Surrogate-model predictions

ML-predicted r²SCAN+rVV10 gives Fm-3m SrO(100) on P-3m1 Ge2Sb2Te5(0001) a work of separation of 0.37 J m-2.
ML-predicted r²SCAN+rVV10 gives BeF₂(101̄1) (P3₁21) with a Nb₂Se(001) (C2/m) overlayer (remark: this method failed a lab check: work of separation) a work of separation of 0.61 J m-2.
ML-predicted r²SCAN+rVV10 gives Ta₂Si(112) covered by Fe(110) (remark: this method has passed no lab check, and failed one on pairs that react) a work of separation of 4.38 J m-2.
ML-predicted r²SCAN+rVV10 gives P4/mmm TiAl(001) on F-43m ScNiSb(110) (remark: this method failed a lab check: work of separation) a work of separation of 3.17 J m-2.
ML-predicted r²SCAN+rVV10 predicts that Im-3m Fe(100) on Fd-3m YNi2(100) has a work of separation of 3.45 J m-2.
ML-predicted r²SCAN+rVV10 gives Fm-3m ZrB12(110) on Fm-3m CoSi2(110) a work of separation of 3.97 J m-2.
ML-predicted r²SCAN+rVV10 predicts that CsGeI₃(112̄0) (R3m) with a VP(101̄0) (P6₃/mmc) overlayer (remark: this method failed a lab check: work of separation) has a work of separation of 0.47 J m-2.
ML-predicted r²SCAN+rVV10 predicts that BiInO₃(110) (Pna2₁) with a BaNb₇O₉(001) (P4/mmm) overlayer (remark: this method failed a lab check: work of separation) has a work of separation of 1.08 J m-2.
ML-predicted r²SCAN+rVV10 predicts that NbB₂(0001) (P6/mmm) with a Nb₅B₆(010) (Cmmm) overlayer has a work of separation of 5.06 J m-2.
ML-predicted r²SCAN+rVV10 gives NaF(001) covered by Ca(001) (remark: this method failed a lab check: a work of adhesion's change between two substrates) a work of separation of 0.37 J m-2.
ML-predicted r²SCAN+rVV10 predicts that Ir(110) (Fm3̄m) with an YPt₂(100) (Fd3̄m) overlayer has a work of separation of 4.5 J m-2.
ML-predicted r²SCAN+rVV10 gives Sb₂O₃(100) covered by Ta(110) (remark: this method failed a lab check: a work of adhesion's change between two substrates) a work of separation of 0.85 J m-2.
ML-predicted r²SCAN+rVV10 predicts that B₆P(101̄1) (R3̄m) with a Fe₃O₄(110) (Fd3̄m) overlayer (remark: this method failed a lab check: work of separation) has a work of separation of 2.2 J m-2.
ML-predicted r²SCAN+rVV10 gives TmMg(110) (Pm3̄m) with a NdPt₂(110) (Fd3̄m) overlayer a work of separation of 3.36 J m-2.
ML-predicted r²SCAN+rVV10 predicts that HfTe₂(0001) (P3̄m1) with an Au(100) (Fm3̄m) overlayer has a work of separation of 0.79 J m-2.
ML-predicted r²SCAN+rVV10 gives Mg(0001) (P6₃/mmc) with a SrPd₂(110) (Fd3̄m) overlayer a work of separation of 2.3 J m-2.